ML estimates for materials that may not exist.

## C2ScTe2Zr3 (No. 156)
ML-DFT-r2SCAN results
interband ε2 (2 eV): 12

## Fe4N4PdTi2 (No. 38)
ML-DFT-r2SCAN results
interband ε2 (2 eV): 19

## Ba2AlPtN (P4/mmm)
ML-DFT-r2SCAN results
interband ε2 (2 eV): 6.6

## In3Ir2SnZn2 (No. 166)
ML-DFT-r2SCAN results
interband ε2 (2 eV): 13

## Ag8Bi3 (No. 12)
ML-DFT-r2SCAN results
interband ε2 (2 eV): 22

## In12La4Pd (No. 229)
ML-DFT-r2SCAN results
interband ε2 (2 eV): 24

## Co6Ge6Zr (No. 191)
ML-DFT-r2SCAN results
interband ε2 (2 eV): 16

## GePY2 (No. 63)
ML-DFT-r2SCAN results
interband ε2 (2 eV): 10

## Co9Cu2Fe2Ni9V2 (No. 123)
ML-DFT-r2SCAN results
interband ε2 (2 eV): 31

## GeInTi (I4mm)
ML-DFT-r2SCAN results
interband ε2 (2 eV): 27

## KMo5SeS9 (P-1)
ML-DFT-r2SCAN results
interband ε2 (2 eV): 3.7

## Ag7Ca2Ge3La (No. 35)
ML-DFT-r2SCAN results
interband ε2 (2 eV): 19

## Mg4As3O10 (I4/mmm)
ML-DFT-r2SCAN results
interband ε2 (2 eV): 0.42

## Ca2Ni3Mg4 (Cmce)
ML-DFT-r2SCAN results
interband ε2 (2 eV): 15

## AuCu3Sr2Zn4 (No. 166)
ML-DFT-r2SCAN results
interband ε2 (2 eV): 11

## CaRe8Ru47 (No. 187)
ML-DFT-r2SCAN results
interband ε2 (2 eV): 47